Estimates for ideal, clean interfaces

P63/mmc SrCuAs(10-10) on Cmc21 BaZnF4(010) was studied in estimated r2SCAN+rVV10, where its work of separation equals 0.43 J/m².

Within estimated r2SCAN+rVV10, a LuIr2(111)/ZrSi(010) junction is found to have a work of separation of 4.18 J/m².

Within estimated r2SCAN+rVV10, an Y3TaO7(010)/RbBr(100) junction is found to have a work of separation of 0.49 J/m².

a Ti2O3(0001)/TiGa3(001) junction was studied in estimated r2SCAN+rVV10, where its work of separation equals 2.01 J/m².

Within estimated r2SCAN+rVV10, Pm-3n Nb3Pt(110) on Pm-3m YMg(110) is found to have a work of separation of 3.47 J/m².

the GaN(10−10) (wurtzite structure)–Mg(0001) interface was studied in estimated r2SCAN+rVV10 (remark: this method failed its lab check), where its work of separation equals 1.6 J/m².

the Sr-terminated SrZrO3(101) (orthorhombic perovskite structure)–CuZn(110) interface was studied in estimated r2SCAN+rVV10 (remark: this method failed a lab check: a work of adhesion's change between two substrates), where its work of separation equals 1.08 J/m².

P21/c MoO2(100) on R-3m Sr3V2O8(0001) was studied in estimated r2SCAN+rVV10 (remark: this method failed a lab check: work of separation), where its work of separation equals 1.17 J/m².

Within estimated r2SCAN+rVV10, a Fe3Al(100)/ZnGeAs2(100) junction (remark: this method failed a lab check: work of separation) is found to have a work of separation of 2.46 J/m².

a Mo(110)/Ta5Ge3(110) junction was studied in estimated r2SCAN+rVV10, where its work of separation equals 5.15 J/m².

Within estimated r2SCAN+rVV10, a Ti2N(111)/ThTe(110) junction is found to have a work of separation of 2.41 J/m².

Within estimated r2SCAN+rVV10, P63/mcm Y5Ge3(0001) on Fd-3m ScNi2(111) is found to have a work of separation of 3.23 J/m².

a ScN(100)/cubic ZnS(110) junction was studied in estimated r2SCAN+rVV10, where its work of separation equals 0.54 J/m².

a CdSnP2(100)/AgLaOS(001) junction was studied in estimated r2SCAN+rVV10, where its work of separation equals 0.97 J/m².

an AlB2(10-12)/ScGe(111) junction was studied in estimated r2SCAN+rVV10, where its work of separation equals 2.02 J/m².

a La2SiO5(100)/NaLuS2(0001) junction was studied in estimated r2SCAN+rVV10, where its work of separation equals 0.94 J/m².